# Values estimated by a neural network for possibly hypothetical materials

ML-HSE06 run on KZnAsTe3 (P21/m), (001) surface, from the bulk band edges finished: ionization energy = 4.5 eV
ML-r2SCAN run on (001) CuPdO3 surface (#2), from the bulk band edges finished: ionization energy = 6.3 eV
ML-r2SCAN run on zinc silicon arsenide (ZnSiAs2) (#26), (010) facet, from the bulk band edges finished: ionization energy = 4.5 eV
ML-HSE06 run on (0001) ScInAl2O6 surface (#146), from the bulk band edges finished: ionization energy = 7.0 eV
ML-r2SCAN run on (100) CdH2P2O7 surface (#15), from the bulk band edges finished: ionization energy = 8.1 eV
ML-r2SCAN run on (110) Hf7Zr8ReO32 surface (#121), from the bulk band edges finished: ionization energy = 4.9 eV
ML-r2SCAN run on Li3Rh(AsO4)2 (C2/m), (001) surface, from the bulk band edges finished: ionization energy = 5.7 eV
ML-HSE06 run on SmTiO2N (P21), (10-1) surface, from the bulk band edges (remark: 4f levels left out) finished: ionization energy = 5.8 eV
ML-r2SCAN run on cesium hydrogen difluoride (CsHF2) (#140), (100) facet, from the bulk band edges finished: ionization energy = 7.9 eV
ML-HSE06 run on (210) Na2NiSnS4 surface (#7), from the bulk band edges finished: ionization energy = 6.2 eV
ML-HSE06 run on (001) Sr3B2N4 surface (#19), from the bulk band edges finished: ionization energy = 4.1 eV
ML-r2SCAN run on (010) double perovskite Sr2NdSbO6 surface, from the bulk band edges (remark: 4f levels left out) finished: ionization energy = 6.2 eV